Surrogate-model predictions

| Formula | Functional | Remark | Interfacial work of separation [J/m²] |
|---|---|---|---|
| Pm-3m LaB6(111) on P-6m2 GaSe(0001) | ML-predicted r2SCAN+rVV10 | this method failed a lab check: work of separation | 0.34 |
| CuAu (101)/vanadium monoboride (101) stack | ML-predicted r2SCAN+rVV10 | this method has passed no lab check, and failed one on pairs that react | 3.13 |
| film of P-421c tetrapalladium sulfide (110) on Fm-3m silver (111) | ML-predicted r2SCAN+rVV10 | - | 2.6 |
| P4/mmm Ba2Nb5O9(001) on I4/mcm SrS2(001) | ML-predicted r2SCAN+rVV10 | this method failed a lab check: work of separation | 2.01 |
| Pnma TiSi(210) on Fm-3m Cu(100) | ML-predicted r2SCAN+rVV10 | - | 3.15 |
| film of Pm-3m LaPd3 (100) on P-3m1 barium magnesium niobate (10-12) | ML-predicted r2SCAN+rVV10 | this method failed a lab check: work of separation | 1.32 |
| film of Im-3m iron (100) on Fm-3m niobium nitride (100) | ML-predicted r2SCAN+rVV10 | - | 2.89 |
| film of I4/mcm ditantalum boride (101) on Fddd RuAl2 (111) | ML-predicted r2SCAN+rVV10 | this method failed a lab check: work of separation | 4.76 |
| film of Pm-3n Mo3Ga (110) on P63/mmc PtSb (10-10) | ML-predicted r2SCAN+rVV10 | - | 3.29 |
| film of P4/mmm TiAlN2 (001) [rock salt (100)] on C2/m arsenic telluride (001) | ML-predicted r2SCAN+rVV10 | this method failed a lab check: work of separation | 1.47 |
| film of P6/mmm scandium diboride (10-11) on Pm-3m TmIn3 (100) | ML-predicted r2SCAN+rVV10 | - | 2.29 |
| Nb(110) on CaTiO3(100) (orthorhombic perovskite structure) | ML-predicted r2SCAN+rVV10 | this method failed a lab check: a work of adhesion's change between two substrates | 2.06 |
| Pm-3m CuAu3(111) on P63/m Nb3S4(10-10) | ML-predicted r2SCAN+rVV10 | - | 1.63 |
| cobalt aluminide (110)/calcium oxide (001) stack | ML-predicted r2SCAN+rVV10 | this method failed a lab check: a work of adhesion's change between two substrates | 0.89 |
| film of P-421m barium tritelluride (101) on R-3m RbHoO2 (0001) | ML-predicted r2SCAN+rVV10 | - | 0.44 |
| film of I4/m Ti5Te4 (100) on P6/mmm BaAg5 (0001) | ML-predicted r2SCAN+rVV10 | - | 0.72 |
| film of Fm-3m silver (111) on Pm-3m cobalt aluminide (110) | ML-predicted r2SCAN+rVV10 | - | 2.53 |
| film of Fdd2 Y3Ge5 (010) on P21/m zirconium triselenide (001) | ML-predicted r2SCAN+rVV10 | this method failed a lab check: work of separation | 0.95 |
| film of P213 PtAl (110) on Pm-3m FeNi3 (110) | ML-predicted r2SCAN+rVV10 | - | 4.01 |
| I41md TaP(001) on P-3m1 SrMg2Sb2(0001) | ML-predicted r2SCAN+rVV10 | this method failed a lab check: work of separation | 2.04 |
| film of Pm-3m lanthanum tristannide (110) on Pnma nickel germanide (001) | ML-predicted r2SCAN+rVV10 | - | 1.79 |
| film of P4/mmm BaNb4O6 (001) on Fd-3m YIr2 (110) | ML-predicted r2SCAN+rVV10 | - | 1.94 |
| P63/mmc Ru(0001) on P63/mmc Zr(0001) | ML-predicted r2SCAN+rVV10 | - | 5.22 |
| film of P63/mmc hafnium (0001) on Pm-3m VIr3 (110) | ML-predicted r2SCAN+rVV10 | - | 5.8 |